ML-DFT (PBEsol) gives LiCu2Si4 (space group P4/mmm) a ρ(300 K) of 9.7 μΩ cm.